{"formula": "C10H8O6Pb", "sg": "C2/c, #15", "xc": "ML-r²SCAN+rVV10, quasi-harmonic to first order", "mean linear thermal expansion at 300 K by r2SCAN [10⁻⁶/K]": 17.0}
{"formula": "NaLuPt6Ag2B2", "sg": "Amm2, #38", "case": "(100) facet", "xc": "ML-r2SCAN", "work function [eV]": 3.88}